(Ba$_3$P$_4$H$_{16}$)(BaF$_4$) (P2$_1$/m), (100) face by ML-r2SCAN+rVV10 -> ionization potential (IP) 5.3 eV
Cs$_2$Au$_2$P$_2$S$_6$ (C2/m), (131) face by ML-r2SCAN+rVV10 -> ionization potential (IP) 5.2 eV
wadeite-type Rb$_2$HfSi$_3$O$_9$, (11-20) face by ML-r2SCAN+rVV10 -> ionization potential (IP) 6.2 eV
Ca3HfTi2O9 (P21/c), (100) surface by ML-DFT (r2SCAN) -> ionization potential (IP) 6.4 eV
half-Heusler HoPtSb, (310) face by ML-r2SCAN+rVV10 (remark: 4f levels left out) -> ionization potential (IP) 3.8 eV
Ga$_2$Se$_3$ (Cc), (010) face by ML-DFT (r2SCAN) -> ionization potential (IP) 5.8 eV
PbMg$_2$O$_4$ (P4$_1$22), (210) face by ML-DFT (r2SCAN) -> ionization potential (IP) 6.0 eV
ZnAlAsS (Cc), (010) face by ML-r2SCAN+rVV10 -> ionization potential (IP) 5.8 eV
LaZnTe$_2$F (Pnma), (121) face by ML-DFT (r2SCAN) -> ionization potential (IP) 5.1 eV
K$_5$Cu$_5$O$_8$(O$_2$)$_2$ (C2/m), (110) face by ML-r2SCAN+U -> ionization potential (IP) 4.6 eV
LaGaGe2O7 (P21/c), (100) surface by ML-DFT (r2SCAN) -> ionization potential (IP) 7.4 eV
Ra$_2$BiNbO$_6$ (R-3), (01-12) face by ML-DFT (r2SCAN) -> ionization potential (IP) 3.9 eV
Li$_2$SrSi (C2), (101) face by ML-DFT (r2SCAN) -> ionization potential (IP) 2.8 eV
PF$_3$ (Cmc2$_1$), (010) face by ML-DFT (r2SCAN) -> ionization potential (IP) 7.9 eV
NaScS$_2$ (R-3m), (0001) face by ML-DFT (r2SCAN) -> ionization potential (IP) 2.8 eV
CrVO$_2$(OH)$_2$ (P2$_1$/c), (100) face by ML-r2SCAN+rVV10 -> ionization potential (IP) 3.3 eV
Dy$_3$InSe$_6$ (Cmc2$_1$), (110) face by ML-r2SCAN+rVV10 (remark: 4f levels left out) -> ionization potential (IP) 5.7 eV
infinite-layer CaFeO$_2$ (P4/mmm), (112) face by ML-DFT (r2SCAN) -> ionization potential (IP) 3.4 eV
Fe$_6$SiO$_8$ (P6$_3$mc), (21-30) face by ML-DFT (r2SCAN) -> ionization potential (IP) 3.8 eV
Al2AsP (P42/mnm), (111) surface by ML-r2SCAN+rVV10 -> ionization potential (IP) 5.7 eV
C15H10N4O2 (P-1), (001) surface by ML-DFT (r2SCAN) -> ionization potential (IP) 5.5 eV
Ag$_4$Si$_2$Te$_5$ (P-1), (100) face by ML-r2SCAN+rVV10 -> ionization potential (IP) 5.1 eV
Ge$_4$Ga$_4$C$_7$ (P-3m1), (10-12) face by ML-DFT (r2SCAN) -> ionization potential (IP) 4.8 eV
NaAlZrO4 (P4122), (001) surface by ML-DFT (r2SCAN) -> ionization potential (IP) 5.8 eV